Estimated by a model fitted to DFT

When the Br_Si–Pd_C pair in 4H-silicon carbide is calculated with ML-predicted HSE, the association energy for Fermi level in the middle of the gap (> 0 is attractive) is 2.2 eV. When Na on Hf's site next to S on O's site in monoclinic HfO2 (space group P21/c) is calculated with ML-predicted HSE, the association energy for (Na_Hf-S_O)′ formed from Na_Hf′′′ + S_O^{••} (> 0 is attractive) is 2.66 eV.